Estimated by a model fitted to DFT

| compound | functional | work of separation [J/m²] |
|---|---|---|
| Pnma Pd3B(001) on P63/mmc Ti2AlN(0001) | estimated r2SCAN+rVV10 | 4.6 |
| BaWO4(001) (I41/a)/ZnGa2O4(100) (Fd-3m) | estimated r2SCAN+rVV10 | 1.6 |
| Ca(100) (Fm-3m)/Pd3Sn(100) (Pm-3m) | estimated r2SCAN+rVV10 | 3 |
| Cr5B3(101) (I4/mcm)/Zr3Ge(100) (P42/n) | estimated r2SCAN+rVV10 | 5.1 |